In0.25Al0.75As0.9375P0.0625/Si0.15625Ge0.78125Sn0.0625 (substrate: Ge(110))
functional: ML-HSE06 + SOC
remark: this method failed a lab check
conduction band offset of Si0.15625Ge0.78125Sn0.0625 with respect to In0.25Al0.75As0.9375P0.0625: -0.10 eV

CrScTeO6 (space group P-31c), temperature: 300 K
functional: ML-r2SCAN meta-GGA
kL (no isotope scattering): 14.7 W m-1 K-1

Ag3Sn2Se4 (space group C2/c), (510) surface
functional: ML-r2SCAN+rVV10
E_surf: 0.43 J m-2

interface between Rh(111) and LiF(001)
functional: ML-r2SCAN+rVV10
remark: this method failed a lab check
ideal work of separation (W_sep): 0.44 J m-2

SnCdEu (space group P63mc)
functional: ML-DFT (PBEsol)
room-temperature resistivity: 41.3 μΩ cm

Ni4B3/4H-SiC(000-1) contact
functional: ML-r2SCAN meta-GGA
specific interfacial energy: 1.67 J m-2

Zr2SiN4 (space group P-6m2)
functional: ML-HSE06, on the structure from r2SCAN
high-frequency dielectric constant: 7.12

magnesium selenide (space group Fm-3m), Fe at the Mg position (FeMg)
functional: ML-r2SCAN with HSE06 band edges
remark: further charges may be stable
acceptor ionization energy (0/−): 2.56 eV

VMg3N3 (space group Cmcm), temperature: 300 K
functional: ML-r2SCAN meta-GGA
kL (no isotope scattering): 13.8 W m-1 K-1

interface between NiAl(110) and InTaO4(010)
functional: ML-r2SCAN+rVV10 with HSE06 band edges
electron Schottky barrier: 1.46 eV

BaGeV2O8 (space group P-3), temperature: 300 K
functional: ML-r2SCAN meta-GGA
kL (no isotope scattering): 2.18 W m-1 K-1

tetragonal ThOTe(001)/tetragonal AlGaAs2(001) [zincblende (100)] interface
functional: ML-r2SCAN+rVV10 with HSE06 band edges
valence band offset of ThOTe with respect to AlGaAs2: -0.62 eV

cubic ZnGa2O4(111)/monoclinic Nb2O5(100) interface
functional: ML-r2SCAN+rVV10 with HSE06 band edges
valence band offset of ZnGa2O4 with respect to Nb2O5: 0.57 eV

amorphous SiO2/HfO2 interface modified by an oxide layer of 50 at.% Ga and 50 at.% Ho on a cation basis
functional: ML-r2SCAN meta-GGA
remark: a learned potential made the glass; this method failed a lab check; the HfO2 is largely crystalline
change in threshold voltage: -0.146 V

F-43m AgI(110) on R-3m NaN3(01-12)
functional: ML-r2SCAN+rVV10 with HSE06 band edges
valence band offset of AgI with respect to NaN3: 0.67 eV

zinc molybdate (space group I41/amd), (100) face
functional: ML-r2SCAN meta-GGA
IP: 8.14 eV

amorphous Ag10Se75Te15
functional: ML-r2SCAN+rVV10
remark: a learned potential made the glass
Young's modulus: 18.6 GPa

GaCo2V2Sb (space group I-42d)
functional: ML-r2SCAN meta-GGA
remark: without LO-TO splitting
highest-frequency Γ mode without LO–TO splitting: 314 1/cm

YRh/Ga2AsSb(110) contact
functional: ML-r2SCAN with HSE06 band edges
remark: this method failed a lab check
electron Schottky barrier: -0.01 eV

amorphous Ge22Sb7S60Te11
functional: an ML model of a learned potential
density (d): 3.15 g/cc

C15 YNi2(110)/perovskite YScO3(001)
functional: ML-r2SCAN+rVV10 with HSE06 band edges
remark: this method failed a lab check
electron Schottky barrier: 2.54 eV

GaNbSc7C3 (space group Immm), (112) face
functional: ML-r2SCAN meta-GGA
E_vac − EF: 3.17 eV

Ir in Ni at 800 K
functional: ML-r2SCAN meta-GGA
ΔG_seg (bulk → GB): -0.21 eV

Rb5K3H8 (space group P42/nnm)
functional: ML-r2SCAN+rVV10
remark: without LO-TO splitting
highest-frequency Γ mode without LO–TO splitting: 933 1/cm